formula	method	intergranular segregation free energy [eV]
Zn in Rh at 600 K	ML-r2SCAN	-0.24